The (110) surface of HgF2 (P42/mnm) (from the bulk band edges) was studied in ML-HSE06, where its E_vac − E_VBM equals 9.16 eV.